crystal; space group; method; electronic permittivity
F4InNa; I4/mcm, No. 140; ML-r2SCAN; 2.22